Estimated by a model fitted to DFT

We ran surrogate r2SCAN+rVV10 on R-3 ZnPtF6(01-12) on Pnma NaMgF3(001) and found that its W_sep is 1 J m-2.
When TiN(001) on TaB(111) (CrB structure) is calculated with surrogate r2SCAN+rVV10 (remark: this method has passed no lab check, and failed one on pairs that react), the W_sep is 2.4 J m-2.
When MgCu2-type YNi2(111)/hexagonal Dy(0001) is calculated with surrogate r2SCAN+rVV10, the W_sep is 2.8 J m-2.
When hexagonal ScTe(10-10)/orthorhombic YCuS2(001) is calculated with surrogate r2SCAN+rVV10 (remark: this method failed a lab check: work of separation), the W_sep is 0.8 J m-2.
We ran surrogate r2SCAN+rVV10 on V(110) on a CoSi(001) substrate (remark: this method has passed no lab check, and failed one on pairs that react) and found that its W_sep is 5 J m-2.
When Al(111) on a Nb2O5(110) substrate is calculated with surrogate r2SCAN+rVV10 (remark: this method failed a lab check: a work of adhesion's change between two substrates), the W_sep is 1.3 J m-2.
When orthorhombic KAuO2(011)/rhombohedral RbDyO2(10-14) is calculated with surrogate r2SCAN+rVV10, the W_sep is 0.8 J m-2.
We ran surrogate r2SCAN+rVV10 on cubic CuBr(110)/defect chalcopyrite ZnIn2Se4(100) and found that its W_sep is 0.2 J m-2.
When hexagonal YCu5(11-21)/B1 ErAs(100) is calculated with surrogate r2SCAN+rVV10, the W_sep is 2 J m-2.
We ran surrogate r2SCAN+rVV10 on orthorhombic Sb2S3(100)/rhombohedral NaYS2(10-14) and found that its W_sep is 0.3 J m-2.
We ran surrogate r2SCAN+rVV10 on 3C-Ag(111)/cubic Pd13Te3(111) and found that its W_sep is 2.4 J m-2.
When Fm-3m Pb(110) on Pca21 PtGeSe(010) is calculated with surrogate r2SCAN+rVV10 (remark: this method failed a lab check: work of separation), the W_sep is 0.9 J m-2.
When cubic YP(100)/orthorhombic V3B4(001) is calculated with surrogate r2SCAN+rVV10, the W_sep is 2.4 J m-2.
When tetragonal MoSi2(001)/face-centered cubic Al(111) is calculated with surrogate r2SCAN+rVV10, the W_sep is 2.3 J m-2.
When cubic FeCo(110)/rhombohedral LiPb(11-20) is calculated with surrogate r2SCAN+rVV10, the W_sep is 2.1 J m-2.
We ran surrogate r2SCAN+rVV10 on orthorhombic CoB(001)/MgCu2-type YNi2(100) and found that its W_sep is 4.1 J m-2.
We ran surrogate r2SCAN+rVV10 on cubic LaSb(100)/cubic Fe(100) and found that its W_sep is 1.8 J m-2.
We ran surrogate r2SCAN+rVV10 on CuAu(101) on a rutile-type TiO2(101) substrate (remark: this method failed a lab check: a work of adhesion's change between two substrates) and found that its W_sep is 0.8 J m-2.
When tetragonal Sr4P2O(001)/cubic antiperovskite K3OI(100) is calculated with surrogate r2SCAN+rVV10, the W_sep is 1 J m-2.
When Pnma Sb2S3(100) on P-1 HfZrO4(001) [baddeleyite (001)] is calculated with surrogate r2SCAN+rVV10, the W_sep is 0.5 J m-2.
When hexagonal Sc5Si3(10-10)/tetragonal Ga2AsP(100) [zincblende (110)] is calculated with surrogate r2SCAN+rVV10 (remark: this method failed a lab check: work of separation), the W_sep is 2.3 J m-2.
We ran surrogate r2SCAN+rVV10 on tetragonal FePt(101)/hexagonal LaSeF(0001) (remark: this method failed a lab check: work of separation) and found that its W_sep is 1 J m-2.
We ran surrogate r2SCAN+rVV10 on cubic SrTl(110)/monoclinic NiPS3(001) (remark: this method failed a lab check: work of separation) and found that its W_sep is 0.8 J m-2.
When R-3m MgB9N(0001) on P21 Te2O5(10-1) is calculated with surrogate r2SCAN+rVV10, the W_sep is 4.4 J m-2.
We ran surrogate r2SCAN+rVV10 on hexagonal YSi2(10-10)/tetragonal ZrAl3(101) and found that its W_sep is 2.4 J m-2.
We ran surrogate r2SCAN+rVV10 on half-Heusler YPtSb(110)/tetragonal AgInS2(110) and found that its W_sep is 1.4 J m-2.
When trigonal NiTe2(0001)/marcasite-type NiSb2(010) is calculated with surrogate r2SCAN+rVV10, the W_sep is 0.6 J m-2.
When orthorhombic ScSi(001)/tetragonal MnPd(110) is calculated with surrogate r2SCAN+rVV10, the W_sep is 2.8 J m-2.
When t-HfO2(100)/rhombohedral RbErO2(10-14) is calculated with surrogate r2SCAN+rVV10, the W_sep is 1.6 J m-2.
When cubic ZrMo2(111)/cubic Na2S(111) is calculated with surrogate r2SCAN+rVV10 (remark: this method failed a lab check: work of separation), the W_sep is 1.1 J m-2.
We ran surrogate r2SCAN+rVV10 on CsCl-type ErMg(100)/rock-salt NbN(100) and found that its W_sep is 2.5 J m-2.
When B2 YbIn(111)/cubic La(100) is calculated with surrogate r2SCAN+rVV10, the W_sep is 2 J m-2.